These calculated values have been blurred a little, so none is exact

According to approximate DFT (r2SCAN), interstitial As diffusion in diamond-cubic carbon (space group Fd-3m) (charge state +1, unpaired electrons: 2) (remark: If the spin changes on the way, to 0 unpaired electrons, the barrier in r2SCAN could be as low as 7.98 eV; If the spin changes on the way, to 0 unpaired electrons, the barrier in HSE06 could be as low as 7.86 eV) has an energy barrier for three-dimensional migration of 8.61 eV.

At the approximate hybrid DFT (HSE06) level, a defect pair of Ga at a substitutional site and the C interstitial in c-elemental silicon (remark: the host may rearrange around Ga_Si–C_i(+1)) shows a binding energy (Fermi energy at the valence band edge, positive = bound) of 1.26 eV.

At the approximate DFT (r2SCAN) level, Si migration by the vacancy mechanism in Ag (space group Fm-3m) (fcc, on Ag's site, paired with a vacancy of Ag) shows an energy barrier for three-dimensional migration of 0.22 eV.

At the approximate hybrid DFT (HSE06) level, As on Ga's site next to Cu on Ga's site in zinc-blende GaAs (space group F-43m) shows a binding energy (neutral defects, positive = bound) of 1.99 eV.

According to approximate hybrid DFT (HSE06), a vacancy of Ga next to interstitial H in zinc-blende GaSb (space group F-43m) has a binding energy (V_{Ga}′′′ + H_{i}• -> (V_{Ga}-H_{i})′′, positive = bound) of 1.08 eV.

According to approximate hybrid DFT (HSE06), a defect pair of substitutional C on the O site and substitutional Ta on the Hf site in m-hafnium(IV) oxide has a binding energy (C_{O}′′ + Ta_{Hf}• -> (C_{O}-Ta_{Hf})′, positive = bound) of 1.15 eV.

According to approximate hybrid DFT (HSE06), a defect pair of substitutional Nb on the W site and substitutional P on the Se site in 2H-tungsten(IV) selenide (space group P6_3/mmc) has a binding energy (Nb_{W}′ + P_{Se}× -> (Nb_{W}-P_{Se})′, positive = bound) of -0.33 eV.

According to approximate hybrid DFT (HSE06), a defect pair of substitutional P on the Si site and the H interstitial in zirconium(IV) silicate (ZrSiO4) (space group I4_1/amd) has a binding energy (P_{Si}• + H_{i}′ -> (P_{Si}-H_{i})×, positive = bound) of 0.45 eV.

According to approximate hybrid DFT (HSE06), a defect pair of substitutional Mg on the In site and a vacancy on the In sublattice in bixbyite diindium trioxide has a binding energy (Mg_{In}′ + V_{In}× -> (Mg_{In}-V_{In})′, positive = bound) of 0.95 eV.

According to approximate hybrid DFT (HSE06), a defect pair of substitutional Ga on the Zr site and substitutional Mg on the Zr site in baddeleyite (zirconium(IV) oxide) (remark: the host may rearrange around Ga_Zr–Mg_Zr(0); the host may rearrange around Ga_Zr–Mg_Zr(-1)) has a (0/-) CTL below the CBM of 4.81 eV.

According to approximate hybrid DFT (HSE06), F on O's site next to P on Si's site in alpha-quartz SiO2 (space group P3221) has a (0/2-) CTL above the VBM of 7.76 eV.

According to approximate hybrid DFT (HSE06), a defect pair of the H interstitial and interstitial O in sapphire (aluminum(III) oxide) has a binding energy (H_{i}• + O_{i}′′ -> (H_{i}-O_{i})′, positive = bound) of 2.16 eV.

At the approximate hybrid DFT (HSE06) level, a defect pair of substitutional Ge on the Si site and substitutional O on the C site in 4H-carborundum shows a binding energy (Ge_{Si}× + O_{C}•• -> (Ge_{Si}-O_{C})••, positive = bound) of 0.01 eV.

At the approximate hybrid DFT (HSE06) level, a defect pair of substitutional Ca on the Ga site and a vacancy on the Ga sublattice in wurtzite gallium mononitride (space group P6_3mc) (remark: Ca_Ga–v_Ga(+2) can rearrange into a lower defect; the host may rearrange around Ca_Ga–v_Ga(+2); Ca_Ga–v_Ga(+1) can rearrange into a lower defect; the host may rearrange around Ca_Ga–v_Ga(+1); Ca_Ga–v_Ga can rearrange into a lower defect) shows a (2+/+) CTL above the VBM of 0.04 eV.

At the approximate hybrid DFT (HSE06) level, interstitial Au diffusion in ordered zincblende In0.5Ga0.5As (space group P-4m2) (charge state +1) shows a migration energy barrier E_m parallel to the (0 0 1) plane of 0.65 eV.

At the approximate hybrid DFT (HSE06) level, a defect pair of substitutional Mg on the In site and substitutional Si on the In site in zincblende indium monophosphide (space group F-43m) shows a binding energy (Fermi energy at the valence band edge, positive = bound) of 0.23 eV.